Machine-learning estimates, not calculations

Compound	Functional	Remark	Separation work [J/m2]
Pnma YCuS2(100) on Pmn21 Cu2CdSiS4(010)	surrogate r2SCAN+rVV10	-	0.75
wurtzite-derived Zn₂PN₃ (100) covered by cubic YZn (110)	surrogate r2SCAN+rVV10	this method failed a lab check: work of separation	1.86
hexagonal Co (0001) covered by cubic Co₂MnGa (100)	surrogate r2SCAN+rVV10	-	4.91
chalcopyrite CaGeN₂ (100) covered by cubic ZnS (100)	surrogate r2SCAN+rVV10	-	1.86